{"compound": "CrCo2Ti2", "space_group": "Immm, no. 71", "method": "ML-r²SCAN, quasi-harmonic to first order", "r2SCAN-calculated average linear thermal expansivity at T = 300 K [ppm/K]": 9.2}
{"compound": "Co2VScSb2", "space_group": "Pmn21, no. 31", "method": "ML-r²SCAN", "effective hole mass [m0]": 1.66}
{"compound": "InAgP2Se6", "space_group": "P-31c, no. 163", "method": "ML-HSE06", "predicted E_g [eV]": 1.47}
{"compound": "Pd15Bi3In2Al2Hf2", "space_group": "R3m, no. 160", "method": "ML-r²SCAN", "predicted E_g [eV]": 0.00}
{"compound": "Al28In2Pt15Ir15", "space_group": "P4/mmm, no. 123", "system": "(001) slab", "method": "ML-RPBE", "adsorption energy of atomic carbon at the GGA-RPBE level [eV]": 3.84}
{"compound": "MoBiTc2In2Al", "space_group": "P4mm, no. 99", "method": "ML-r²SCAN+rVV10", "K_0 [GPa]": 98}
{"compound": "Rb3Sr2NpSe6", "space_group": "C2/m", "method": "ML-r²SCAN+rVV10", "K_0 [GPa]": 30.8}
{"compound": "DyLaO2Cl2", "space_group": "P21/m, no. 11", "system": "(10-1) slab", "method": "ML-r²SCAN+rVV10", "remark": "4f levels left out", "ionization energy [eV]": 6.95}
{"compound": "MgAgSiTe3", "space_group": "Immm, no. 71", "system": "for T = 300 K", "method": "ML-r²SCAN+rVV10", "phonon thermal conductivity of the isotopically pure crystal [W/m-K]": 1.05}
{"compound": "melt-quenched amorphous silicon yttrium oxynitride (Si0.65Y0.35O0.932N0.596)", "method": "ML-r²SCAN", "remark": "a learned potential made the glass", "ε_s": 11.2}
{"compound": "tetragonal bismuth oxyselenide (101) covered by trigonal magnesium antimonide (0001)", "method": "ML-r²SCAN+rVV10 with HSE06 band edges", "ΔE_v (Mg3Sb2 relative to Bi2O2Se) [eV]": 1.69}
{"compound": "Sc in Ni at 550 K", "method": "ML-r²SCAN", "grain-boundary segregation free energy ΔG_seg [eV]": -0.95}
{"compound": "melt-quenched amorphous Si0.53Y0.36La0.11O1.77", "method": "ML-r²SCAN", "remark": "a learned potential made the glass", "predicted gap with tail states [eV]": 4.59}
{"compound": "TmNaRb2F6", "space_group": "I4/m, no. 87", "method": "ML-r²SCAN", "remark": "without LO-TO splitting", "highest-frequency Γ mode without LO–TO splitting [1/cm]": 493}
{"compound": "Lu3O4", "space_group": "P-1, no. 2", "method": "ML-r²SCAN+rVV10", "ΔE_f [eV atom⁻¹]": -3.69}
{"compound": "GaCd2CuTe4", "space_group": "I-42m, no. 121", "method": "ML-r²SCAN+rVV10", "average lattice thermal conductivity κ_L at 300 K without isotope scattering (Boltzmann transport equation, r2SCAN) [W/m-K]": 4.3}